Read every value below as a machine-learned estimate of what the stated method would give, not as a calculation or measurement. Some random noise has been added.

When a single B atom replacing Si at the junction of HfGe and Si(001) (remark: an idealized interface) is treated with ML-r2SCAN, the interface segregation energy (referenced to the dopant inside the semiconductor, negative if the best interface site attracts it) is -1.5 eV.
We consider interstitial Mn at the boundary between Ge(001) and a film of Al (fcc) (remark: an idealized interface), for which the ML-r2SCAN bulk-to-interface transfer energy (dopant energy at the best interface site minus that in the semiconductor) is -2.8 eV.
Using ML-r2SCAN, we find that the interface segregation energy (lowest-energy interface site minus semiconductor bulk site) for the W_i defect sitting between the Mo3Ga film and the Si(110) surface (remark: an idealized interface) is -2.8 eV.
[ML-r2SCAN] The bulk-to-interface transfer energy (dopant energy at the best interface site minus that in the semiconductor) for N at an interstitial site at the amorphous Hf0.5Zr0.5O1.45N0.36/Si(001) interface (remark: an idealized interface; a learned potential made the glass) is about -1.1 eV.
System: the Ru interstitial sitting between the ZrGe (FeB type) film and the Ge(001) surface (remark: an idealized interface); functional: ML-r2SCAN; dopant segregation energy (best interface site relative to the semiconductor interior, negative if the interface is preferred): about -3.1 eV.
Density functional theory with ML-r2SCAN puts the solute segregation energy (energy with the dopant at its preferred interface site less that with it in the semiconductor) for the Ag interstitial where Pt3Si meets SiGe(110) (remark: an idealized interface) at -3.1 eV.
System: Sc at an interstitial site placed at the Zn (hcp)-on-Ge(001) interface (remark: an idealized interface); functional: ML-r2SCAN; interface segregation energy (lowest-energy interface site minus semiconductor bulk site): about -2.3 eV.
ML-r2SCAN | one Li atom in an interstitial position at the interface of Si(001) with an overlayer of La3In (remark: an idealized interface) | interface segregation energy (lowest-energy interface site minus semiconductor bulk site) | -0.60 eV
Method: ML-r2SCAN; property: bulk-to-interface transfer energy (dopant energy at the best interface site minus that in the semiconductor); structure: N substituting for Si at the plane of contact between Rh2Ge and SiGe(001) (remark: an idealized interface); value: -1.9 eV.
Using ML-r2SCAN, we find that the segregation energy (energy change on moving the dopant from inside the semiconductor to its most stable interface site) for interstitial Fe placed at the Hf3Si2-on-Si(111) interface (remark: an idealized interface) is -2.6 eV.
ML-r2SCAN puts the segregation energy per atom (most stable interface position minus a position inside the semiconductor) for an extra Mo atom between lattice sites at the buried interface of Yb3Si5-covered Ge(001) (remark: an idealized interface) at about -2.6 eV.
For the Ag_i defect at the interface that SiGe(001) forms with Yb (remark: an idealized interface), ML-r2SCAN gives the segregation energy (minimum dopant energy over interface sites minus its energy within the semiconductor) as about -3.8 eV.
The ML-r2SCAN functional places the segregation energy (negative when the best interface site is more stable than a site inside the semiconductor) for the S-on-Ge substitution at the interface of Ge(110) with an overlayer of NiSi (MnP type) (remark: an idealized interface) at -2.20 eV.
